Estimated by a model fitted to DFT

estimated r2SCAN gives Pt_N–V_N pair in TaN (WC-type) a long-range migration barrier of 4.99 eV.
ML-predicted HSE06 predicts that Bi(i) [+1] in MgO (Fm-3m) (rock-salt) has a rate-limiting migration barrier of 1.07 eV.
ML-predicted HSE06 gives C_i in charge state -2 in Si3N4 (P63/m) (β-phase) an activation energy for migration of 1.07 eV.
ML-predicted HSE06 predicts that the 1NN complex of Si substituting for Ga with the Re-on-Ga substitution in monoclinic Ga2O3 (remark: shallow levels aren't counted) has a E(+3/+2) − E_VBM of 2.23 eV.
ML-HSE06 gives the nearest-neighbour configuration of substitutional Al on the Zr site and the Cl interstitial in monoclinic ZrO2 a reaction energy gain for Al_Zr(-1) + Cl_i(+1) → Al_Zr–Cl_i(0) of 1.19 eV.
surrogate HSE06 gives a complex of C at a N site and substitutional Cl on the N sublattice in wurtzite GaN a binding energy (positive if they attract) (Fermi level at the valence band's top) of -0.12 eV.
ML-predicted HSE06 predicts that a complex of arsenic in place of one oxygen atom and iron replacing a titanium atom in tetragonal SrTiO3 (I4/mcm) (remark: shallow levels aren't counted) has a -1/-2 level, VBM-referenced of 2.2 eV.
surrogate HSE06 predicts that Fe on the Hf sublattice immediately neighbouring Ca at a site normally held by Hf in monoclinic HfO2 has a defect-pair binding energy for Ca_Hf(0) + Fe_Hf(-1) → Ca_Hf–Fe_Hf(-1) of 0.83 eV.